Values estimated by a neural network for possibly hypothetical materials (not first-principles results).

Calculations on orthorhombic RbGa<sub>6</sub>HO<sub>10</sub> (space group Cmc2<sub>1</sub>, No. 36) with ML-r2SCAN yield a total (electronic + ionic) dielectric constant of 8.7.
Calculations on Ca2FeAsO6 (space group R3) with ML-r²SCAN+U and HSE06 yield a total (electronic + ionic) dielectric constant of 16.8.